Estimates, from a fitted model

# ML-estimated band gap [eV]; ML-estimated compression modulus [GPa]; ML-estimated heat conductivity [W/(m K)]; ML-estimated formation enthalpy [eV/atom]; ML-estimated Debye characteristic temperature [kelvins]
Pr0.99La0.01FeO3 2.0, 170, 5.1, -2.8, 476
Cu3CaO3Se 1.9, 75, 1.22, -1.3, 291
Eu2S3 1.7, 80, 1.92, -2.2, 264
NiAl2Se4 1.3, 39, 3.99, -0.9, 230
CaLaTlTe3 1.6, 28, 0.84, -1.4, 158
Cs2Mg2Be3F12 10.5, 36, 1.87, -3.6, 347
Cs2K0.8Li0.2MoF6 4.6, 37, 1.03, -3.0, 241
GdBi3Ga4O12 3.2, 110, 1.58, -2.0, 348